Surrogate-model predictions (not simulated directly).

crystal	space group	theory	hole mass [mₑ]
Ca1 La2 O6 Pd1	R3	ML-DFT (r2SCAN)	4.4
C13H19As3O2	P-1	ML-r2SCAN+rVV10	7.6
C12H22O6Zn	P-1	ML-r2SCAN+rVV10	9.6
MgZrIrIn	F-43m	ML-DFT (r2SCAN)	0.73
alpha-Li5AlO4	-	ML-DFT (r2SCAN)	8.3
CaSn3Ge4Te8	Cm	ML-r2SCAN+rVV10	0.142
Ce1 K2 Sr1 Te4	P2/m	ML-r2SCAN+rVV10	1.36
Cs2 K1 O6 Os1	P-42_1m	ML-DFT (r2SCAN)	35
BaTa2Se2S2	Pmm2	ML-r2SCAN+rVV10	0.63
As3 Ba3 In1	Pnma	ML-r2SCAN+rVV10	0.73
Ba3Zr2S7	Pm-3m	ML-r2SCAN+rVV10	1.12
K3MnF5	I4/mcm	ML-DFT (r2SCAN)	25.4